Estimated by a model fitted to DFT

Q: What does ML-estimated DFT-HSE06 give for the B$_\text{C}$–Co$_\text{i}$ center in carbon (Fd$\bar{3}$m, cubic) (remark: shallow levels aren't counted)?
A: The E(1-/0) - E$_{VBM}$ is 5.14 eV.